Output of a DFT surrogate (not calculations).

orthorhombic molybdenum sulfide MoS3 (P212121, no. 19) by ML-r2SCAN meta-GGA → electron Frohlich coupling 0.15